Estimates, from a fitted model

Each compound, then its ML-estimated thermal conductivity λ [W m⁻¹ K⁻¹]
Sc4BrCl3O4 is 5.4
CdMnSr3Se6 is 0.86
Ti2Zn4Ba3O11 is 1.67
BaTm2S4 is 1.71
Hf9H7Cl2Cr is 9.4
AgYbNa3PS6 is 0.95
Ti2As4Se13 is 1.09
FeGe0.9Al0.1 (space group P213) is 2.53
YbAs2Mn2 (space group P-3m1) is 4.39
CuIn4Al2SmBa2 is 15.0
Si0.93Sn0.07 is 28.3
CuEr2Si4S12 is 1.23
Ag6.4Cu1.6GeS6 is 0.271
SmH5Te2O8 is 0.97
ZnSb2 (space group Pna21) is 4.27
Sn2CsF5 (space group I4/mcm) is 0.75